Estimates for ideal, clean interfaces

YGe3(010) [Cmcm]/NiSi2(111) [Fm-3m] junction by ML-r2SCAN+rVV10 -> ideal work of separation 2.4 J m⁻²
In(001) [I4/mmm]/YSi2(001) [I41/amd] junction by ML-r2SCAN+rVV10 -> ideal work of separation 1.3 J m⁻²
Cmcm TaB(010) on P63/mmc Hf(10-11) by ML-r2SCAN+rVV10 -> ideal work of separation 5.15 J m⁻²
Fe(110) [Im-3m]/TiSi2(010) [Cmcm] junction by ML-r2SCAN+rVV10 -> ideal work of separation 4.39 J m⁻²
NiSb2(010) [Pnnm]/LiGa(110) [Fd-3m] junction by ML-r2SCAN+rVV10 -> ideal work of separation 1.24 J m⁻²
Sm(0001) [P63/mmc]/Ba3V2O8(0001) [R-3m] junction by ML-r2SCAN+rVV10 (remark: this method failed a lab check: work of separation) -> ideal work of separation 0.89 J m⁻²
Bi2MgO6(110) [P42/mnm]/SrTiN2(001) [P4/nmm] junction by ML-r2SCAN+rVV10 -> ideal work of separation 1.92 J m⁻²
Ar(110) [Fm-3m]/CaF2(111) [Fm-3m] junction by ML-r2SCAN+rVV10 -> ideal work of separation 0.11 J m⁻²
Fe(110) on NbB(010) (CrB structure) by ML-r2SCAN+rVV10 (remark: this method has passed no lab check, and failed one on pairs that react) -> ideal work of separation 4.4 J m⁻²
YB12(111) [Fm-3m]/IrGe4(0001) [P3121] junction by ML-r2SCAN+rVV10 -> ideal work of separation 2.96 J m⁻²
P63/mmc PdTe(0001) on Ibam V6Si5(011) by ML-r2SCAN+rVV10 -> ideal work of separation 2.93 J m⁻²
ZrH2(112) [I4/mmm]/ZnSb(010) [Pbca] junction by ML-r2SCAN+rVV10 (remark: this method failed a lab check: work of separation) -> ideal work of separation 1.55 J m⁻²
TaAs2(20-1) [C2/m]/TiC(100) [Fm-3m] junction by ML-r2SCAN+rVV10 -> ideal work of separation 1.37 J m⁻²
Y2C(0001) [R-3m]/NiSb(10-11) [P63/mmc] junction by ML-r2SCAN+rVV10 -> ideal work of separation 2.71 J m⁻²
Pm-3m Rb3AuO(110) on Fd-3m La2Hf2O7(110) by ML-r2SCAN+rVV10 -> ideal work of separation 1 J m⁻²
SrAg5(11-21) [P6/mmm]/K(110) [Im-3m] junction by ML-r2SCAN+rVV10 -> ideal work of separation 0.75 J m⁻²